Learned estimates of DFT results

ML-r2SCAN+rVV10 predicts that 1L ZrS<sub>2</sub> on a RuAl(110) electrode has a work per unit area to rigidly separate the interface of 1.99 J/m².
ML-r2SCAN+rVV10 gives 1L arsenene on a Ru(10-10) electrode a work per unit area to rigidly separate the interface of 3.56 J/m².
ML-r2SCAN+rVV10 predicts that 1L PtS<sub>2</sub> on a VN(100) electrode has a work per unit area to rigidly separate the interface of 0.95 J/m².
ML-r2SCAN+rVV10 gives 1L MoSSe (Se side down) on an Au(111) electrode a work per unit area to rigidly separate the interface of 0.63 J/m².